A fitted model's guesses for possibly hypothetical materials (not simulated directly):

According to ML-r2SCAN+rVV10 with HSE06 band edges, an Ir (001) coating on Hf-terminated SrHfO3 (010) (orthorhombic perovskite type) has an Ec − EF at the interface of 3.06 eV.
According to ML-r2SCAN+rVV10 with HSE06 band edges, an In (101) coating on LaInO3 (010) (orthorhombic perovskite type) has an Ec − EF at the interface of 1.53 eV.
According to ML-r2SCAN+rVV10 with HSE06 band edges, a Re (0001) coating on Sr-terminated SrHfO3 (010) (orthorhombic perovskite type) has an Ec − EF at the interface of 2.22 eV.
At the ML-r2SCAN+rVV10 with HSE06 band edges level, a Rh (001) coating on Ta3N5 (011) (pseudobrookite type) shows an Ec − EF at the interface of 0.52 eV.
At the ML-r2SCAN+rVV10 with HSE06 band edges level, a TiN (001) coating on LaInO3 (010) (orthorhombic perovskite type) shows an Ec − EF at the interface of 1.00 eV.
At the ML-r2SCAN+rVV10 with HSE06 band edges level, a Ti (0001) coating on NaTaO3 (010) (orthorhombic perovskite type) shows an Ec − EF at the interface of 0.07 eV.
At the ML-r2SCAN+rVV10 with HSE06 band edges level, a Sn (100) coating on YOF (0001) (rhombohedral oxyfluoride type) shows an Ec − EF at the interface of 3.10 eV.
At the ML-r2SCAN+rVV10 with HSE06 band edges level, a Sn (100) coating on Sb2O3 (100) (valentinite type) shows an Ec − EF at the interface of 1.25 eV.
According to ML-r2SCAN+rVV10 with HSE06 band edges, a CoAl (110) coating on LaAlO3 (10−10) (rhombohedral perovskite type) has an Ec − EF at the interface of 1.88 eV.
At the ML-r2SCAN+rVV10 with HSE06 band edges level, a Cu (111) coating on Li3PO4 (110) (lithiophosphate type) shows an Ec − EF at the interface of 4.76 eV.
According to ML-r2SCAN+rVV10 with HSE06 band edges, a CuPd (110) coating on BaO (001) (rock salt type) has an Ec − EF at the interface of 1.80 eV.
According to ML-r2SCAN+rVV10 with HSE06 band edges, a Sn (100) coating on Si2N2O (010) (sinoite type) has an Ec − EF at the interface of 4.26 eV.
According to ML-r2SCAN+rVV10 with HSE06 band edges, a Rh (001) coating on C (111) (diamond structure) has an Ec − EF at the interface of 4.04 eV.
At the ML-r2SCAN+rVV10 with HSE06 band edges level, a K (110) coating on KBr (110) (rock salt type) shows an Ec − EF at the interface of 0.64 eV.
At the ML-r2SCAN+rVV10 with HSE06 band edges level, a Ta (110) coating on SrO (001) (rock salt type) shows an Ec − EF at the interface of 0.60 eV.
According to ML-r2SCAN+rVV10 with HSE06 band edges, Zr(0001) on ZrO2(101) (tetragonal zirconia structure) has an Ec − EF at the interface of 1.12 eV.
According to ML-r2SCAN+rVV10 with HSE06 band edges, Cu(001) on BaO(001) (rock salt structure) has an Ec − EF at the interface of 1.30 eV.
At the ML-r2SCAN+rVV10 with HSE06 band edges level, a Mo (110) coating on C (110) (diamond structure) shows an Ec − EF at the interface of 4.14 eV.
According to ML-r2SCAN+rVV10 with HSE06 band edges, a Ta (110) coating on WO3 (001) (monoclinic tungsten trioxide type) has an Ec − EF at the interface of -0.04 eV.
According to ML-r2SCAN+rVV10 with HSE06 band edges, Pd(111) on MgSiN2(100) (β-NaFeO2 structure) has an Ec − EF at the interface of 3.62 eV.
According to ML-r2SCAN+rVV10 with HSE06 band edges, Ni(001) on Cu2O(111) (cuprite structure) has an Ec − EF at the interface of 1.00 eV.
At the ML-r2SCAN+rVV10 with HSE06 band edges level, a CuAu (101) coating on LiGaO2 (010) (β-NaFeO2 type) shows an Ec − EF at the interface of 1.99 eV.
At the ML-r2SCAN+rVV10 with HSE06 band edges level, a Zn (0001) coating on LiYF4 (112) (scheelite type) shows an Ec − EF at the interface of 3.82 eV.
At the ML-r2SCAN+rVV10 with HSE06 band edges level, an Ir (001) coating on Nb2O5 (111) (B-type pentoxide type) shows an Ec − EF at the interface of 0.90 eV.
At the ML-r2SCAN+rVV10 with HSE06 band edges level, Sn(100) on CaF2(111) (fluorite structure) shows an Ec − EF at the interface of 3.91 eV.
According to ML-r2SCAN+rVV10 with HSE06 band edges, a Ga (010) coating on ZnWO4 (010) (wolframite type) has an Ec − EF at the interface of 0.47 eV.
According to ML-r2SCAN+rVV10 with HSE06 band edges, RuAl(110) on Ca-ended CaZrO3(010) (orthorhombic perovskite structure) has an Ec − EF at the interface of 1.92 eV.
According to ML-r2SCAN+rVV10 with HSE06 band edges, a Rh (001) coating on ThO2 (110) (fluorite type) has an Ec − EF at the interface of 3.28 eV.
At the ML-r2SCAN+rVV10 with HSE06 band edges level, a Pb (111) coating on LaInO3 (001) (orthorhombic perovskite type) shows an Ec − EF at the interface of 1.46 eV.
At the ML-r2SCAN+rVV10 with HSE06 band edges level, a Hf (0001) coating on YF3 (111) (β-YF3 type) shows an Ec − EF at the interface of 3.12 eV.
According to ML-r2SCAN+rVV10 with HSE06 band edges, an Os (0001) coating on MgTiO3 (10−14) (ilmenite type) has an Ec − EF at the interface of 1.38 eV.
At the ML-r2SCAN+rVV10 with HSE06 band edges level, CuAu(101) on LaOBr(001) (matlockite structure) shows an Ec − EF at the interface of 1.77 eV.